# ML estimates for real and hypothetical materials (not calculations)

Q: What does ML-r2SCAN+rVV10 give for monolayer gallium selenide/osmium (10-10)?
A: The Wad (unrelaxed) is 1.21 J m⁻².

Task: estimate the ML-HSE result for FGa8O27Ta6 (#1).
Answer: predicted bandgap energy 1.53 eV